Estimates, from a fitted model

Columns: ML-estimated elastic stiffness constant C11 [gigapascals]; ML-estimated thermal conductivity [W/(m K)]; ML-estimated compression modulus [gigapascals]
Al0.1Ga1.9O3 = 269 8.0 186
MnO0.75S0.25 = 165 4.05 112
HoPt = 156 30.7 119
ScBr3 = 39.2 1.70 15.5
Mg3Fe2 = 113 12.1 70
Pt0.05Pd0.95 = 246 64 199
Mn2.43Fe0.47Ca0.12Al0.396Ga1.584Si3O12 = 272 3.28 168
CsSbO3 (R-3) = 125 2.73 53
Dy3Sb (P4_2/n) = 98 1.47 56
CuMnSe2 = 67 6.8 54
La0.09Cu0.91 = 160 56 112
Zn0.948Al0.8586Ag0.0954B1.098 = 253 54 115
BaIn2 = 67 2.73 33.0
Rb3Li2Br5 = 32.3 0.81 16.2
LaBrO4 = 111 1.81 67